Rough figures, taken from calculations and perturbed at random

When an In_{Ga}-As_{Ga} pair in zinc-blende gallium arsenide is calculated with approximate HSE06, the transition level above valence band (+1/0) is 0.82 eV.
We ran approximate HSE06 on Ag on Zn's site next to S on O's site in wurtzite ZnO [P63mc] (remark: the host may rearrange around S_O(+2)) and found that its binding energy (positive if they attract) (Ag_Zn(+1) + S_O(+2) → Ag_Zn–S_O(+3)) is 2.45 eV.
We ran approximate HSE06 on a Sn_{Si}-N_{O} pair in alpha-quartz silica and found that its binding energy (positive if they attract) (Fermi level at the conduction band's bottom) is -1.24 eV.
When diffusion of interstitial lanthanum in germanium dioxide [P3_121] (α-quartz, q = +3) is calculated with approximate r²SCAN, the migration barrier (along [0 0 1]) is 0.84 eV.
We ran approximate HSE06 on Zr on Y's site next to interstitial H in cubic Y2O3 [Ia-3] and found that its binding energy (positive if they attract) (Zr_Y(-1) + H_i(-1) → Zr_Y–H_i(-2)) is 0.02 eV.
We ran approximate HSE06 on interstitial H next to interstitial H in alpha-Al2O3 [R-3c] (remark: a lower state of H_i–H_i(+3) may be missing) and found that its binding energy (positive if they attract) (Fermi level at the valence band's top) is 0.45 eV.
When a Mg_{Hf}-La_{Hf} pair in o-hafnium oxide [Pca2_1] is calculated with approximate HSE06 (remark: the host may rearrange around Mg_Hf(+1)), the binding energy (positive if they attract) (La_Hf(-1) + Mg_Hf(+1) → La_Hf–Mg_Hf(0)) is 1.51 eV.
We ran approximate r²SCAN on migration of the O_{N}–V_{N} pair in silicon nitride [P6_3/m] (β-phase, q = +2) (remark: At the highest saddle the closed shell isn't the lowest electronic state) and found that its migration barrier (along [0 0 1]) is 5.42 eV.
When a H_{i}-V_{Mg} pair in rock-salt magnesium oxide is calculated with approximate HSE06, the transition level above valence band (+1/0) is 0.69 eV.
We ran approximate HSE06 on Zn on Ga's site next to Zn on Ga's site in zinc-blende GaSb [F-43m] and found that its binding energy (positive if they attract) (Fermi level at the valence band's top) is -0.09 eV.
We ran approximate HSE06 on a P_{Si}-Cl_{C} pair in 4H-silicon carbide and found that its binding energy (positive if they attract) (Cl_C(-1) + P_Si(+1) → Cl_C–P_Si(0)) is 1.47 eV.
We ran approximate HSE06 on an O_{S}-Cl_{S} pair in 2H-molybdenum disulfide [P6_3/mmc] and found that its binding energy (positive if they attract) (between neutral defects) is 0.49 eV.
We ran approximate HSE06 on Si on In's site next to Zn on Ga's site in CuAu-I ordered InGaAs2 [P-4m2] (an ordered alloy) and found that its binding energy (positive if they attract) (Si_In(+1) + Zn_Ga(-1) → Si_In–Zn_Ga(0)) is 0.79 eV.
When a Se_{P}-S_{P} pair in zinc-blende indium phosphide is calculated with approximate HSE06, the binding energy (positive if they attract) (between neutral defects) is 0.04 eV.
When a V_{Ga}-P_{N} pair in wurtzite gallium nitride is calculated with approximate HSE06 (remark: P_N–v_Ga can rearrange into a lower defect), the transition level above valence band (-1/-2) is 2.29 eV.
When migration of the Sb_{Si}–V_{Si} pair in silicon [Fd-3m] (diamond-cubic, q = +1) is calculated with approximate HSE06, the migration barrier (in all three dimensions) is 1.3 eV.